Estimated by a model fitted to DFT

{"formula": "3C-silicon carbide", "sg": "F4̄3m", "case": "Cl substituting for C complexed with S substituting for C", "xc": "ML-predicted HSE06", "remark": "shallow levels aren't counted", "transition level below conduction band (+3/+2) [eV]": 0.41}
{"formula": "β-Ga2O3", "sg": "C2/m", "case": "Hf on Ga's site next to Ni on Ga's site", "xc": "ML-estimated HSE06", "remark": "shallow levels aren't counted", "transition level below conduction band (+1/0) [eV]": 3.09}